Surrogate-model predictions

Q: What does surrogate HSE06 give for the Sn-on-C substitution next to the Si vacancy in 3C-SiC?
A: The energy lowering upon pairing, Sn_C(+2) + v_Si(0) → Sn_C–v_Si(+2) is 4.6 eV.

Q: What does surrogate HSE06 give for a complex of one Mg atom in place of a host Be atom and Mo at a site normally held by Be at nearest-neighbour separation in wurtzite BeO (P63mc)?
A: The binding energy of the complex formed via Mg_Be(0) + Mo_Be(+1) → Mg_Be–Mo_Be(+1) is 0.15 eV.

Task: estimate the ML-HSE06 result for boron in place of one silicon atom paired with iron at a silicon site in β-Si3N4.
Answer: binding energy (positive if they attract) (B_Si(0) + Fe_Si(0) → B_Si–Fe_Si(0)) 0.59 eV

Q: What does ML-predicted HSE06 give for the nearest-neighbour configuration of Fe at a site normally held by Si and Cl at a site normally held by O in zircon-type HfSiO4?
A: The fixed-charge binding energy (q = 0) is 1.08 eV.